Pm-3m VIr3(110) on Pnma YCrO3(100) by ML-r²SCAN+rVV10 with HSE06 band edges (remark: this method failed a lab check) → n-type SBH 2.19 eV
bilayer MgAsSe₃ by ML-r²SCAN+rVV10 (remark: this method failed a lab check) → separation energy per unit area 0.242 J/m²